## Ag2RbBiBr6 (P4/n)
ML-r²SCAN+rVV10 results
gap to the next-higher conduction band: 0.17 eV

## rhombohedral Li₃SnSb₃Te₇ (R3)
ML-DFT (r2SCAN) results
Poisson's coefficient ν: 0.254

## orthorhombic SrTaRu₂Bi₂ (Pmn2₁)
ML-hybrid DFT (HSE06) results
predicted E_g^SOC: 0.05 eV

## monoclinic Ta₂MoS₆ (C2/m)
ML-r²SCAN+rVV10 results
average interband ε₂ between 800 and 2500 nm: 6.1